Rough figures, taken from calculations and perturbed at random

At the approximate HSE06 level, a single O atom replacing C directly beside the As-on-Si substitution in 4H-SiC shows a ε(+3/+2) − E_V of 0.08 eV.

At the approximate HSE06 level, N substituting for O in the first coordination shell of one Ge atom in place of a host Si atom in α-quartz SiO2 shows a location of ε(+2/+1) above the valence band edge of 0.58 eV.

At the approximate HSE06 level, titanium substituting for gallium paired with the oxygen vacancy in monoclinic Ga2O3 shows a transition level above valence band (+1/0) of 3.96 eV.

At the approximate HSE06 level, Si replacing a Hf atom next to substitutional Y on the Hf sublattice in monoclinic HfO2 in P21/c shows a transition level above valence band (0/-1) of 0.94 eV.

According to approximate HSE06, substitutional Sc on the Al site as a nearest neighbour of B occupying one Al site in wurtzite AlN in P63mc has a location of ε(+1/0) above the valence band edge of 0.89 eV.

According to approximate HSE06, a nearest-neighbor pair of a vacancy on the N site and C substituting for N in orthorhombic Si2N2O (remark: C_N–v_N(0) can rearrange into a lower defect; C_N–v_N can rearrange into a lower defect) has a position of the 0/-1 level above the VBM of 3.67 eV.

According to approximate HSE06, a nearest-neighbor pair of Mg replacing a Ga atom and substitutional Ca on the Ga sublattice in wurtzite GaN has a -1/-2 ionization level above the VBM of 1.55 eV.

According to approximate HSE06, the nearest-neighbour configuration of substitutional B on the Be site and the B-on-Be substitution in wurtzite BeO has a (+2/0) level measured from the valence band maximum of 5.81 eV.

At the approximate HSE06 level, Hf on Al's site next to Hf on Al's site in θ-Al2O3 in C2/m (remark: the host may rearrange around Hf_Al–Hf_Al(-1)) shows a thermodynamic charge transition level (0/-1) from the valence band of 5.93 eV.

At the approximate HSE06 level, W on the Hf site next to the Zr vacancy in Hf0.5Zr0.5O2 in hafnia's polar orthorhombic form, with Hf and Zr in alternate (001) planes (remark: a level of W_Hf–v_Zr may be missing) shows a thermodynamic charge transition level (-2/-3) from the valence band of 4.11 eV.

At the approximate HSE06 level, a nearest-neighbor pair of a vacancy on the O site and substitutional Sc on the Mg sublattice in rock-salt MgO (remark: at or just beyond a band edge in HSE06) shows a transition level above valence band (0/-1) of 6.41 eV.

At the approximate HSE06 level, B substituting for N next to a missing N atom in bulk hexagonal BN (remark: B_N–v_N(-1) has rearranged away from the named sites) shows a 0/-1 thermodynamic level (from VBM) of 3.52 eV.